Estimates, from a fitted model

# ML-estimated band gap [eV]; ML-estimated rigidity modulus [GPa]; ML-estimated melting point [K]
NdCu2SiO4 = 2.7 50 1658
Cs2Eu3(B4O7)4 = 3.4 41.7 1224
MoCa0.1Pb1.9O5 = 3.9 16.3 1199
In1.7Cu0.33Te2.67 = 0.8 15.4 1034
Tb2TlAgS4 [Cmcm] = 2.0 28.1 1509
Hg3SbBrO4 = 2.6 15.7 841
Y3ScO6 = 5.7 71 2590
SrHg2Pb2O6F2 = 2.2 29.4 1155
Cs3Sb0.13Bi1.87Br9 = 2.6 7.1 956
Sm0.8Nd1.2CuTe2S2O14 = 3.1 31.0 1181
Mo0.1W0.9Se2 = 1.6 37.1 1587
Pb3BaTa2O9 = 3.3 52 1562
AlP(TeO4)2 = 4.7 35.9 1129
Ag0.95Cu0.05LiSe4 = 1.3 13.1 712
Mg1.9Eu0.1AgGaTe4 = 1.8 14.3 1117
KCdAs [P4/nmm] = 0.46 19.0 1149
LiSmS2 [C2/c] = 3.0 31.0 1746
CaNi2O3SeSn = 1.1 37.2 1419
Sc0.25Bi0.75PS4 = 1.8 15.8 985
Zn0.8559Hg0.0951Cu0.0141S = 2.7 29.5 1594
GdV2Bi0.96As0.04O8 = 2.7 39.4 1492
GaTe0.92Se0.08 = 1.6 16.0 1069
AlCo2AgSe4 = 1.5 21.1 1181
Br0.3Ru0.7S1.92 [Pa-3] = 1.3 82 1407
Ga2.4I0.6Cl7 = 4.6 5.2 398
ZrAs2PbS6 = 1.6 18.2 1034
Ho4SnS8 = 2.0 34.5 1655
In0.84Ga0.16As0.2P0.8 = 1.4 34.4 1260
Cs2ZrSO6 [R3] = 5.3 25.5 1452
Ni0.3Cu2.7Hg0.02N = 1.3 38.8 1304
Li2Sc4Cu2Se8S = 1.3 28.7 1415
Ga3Te4 = 1.1 16.0 1021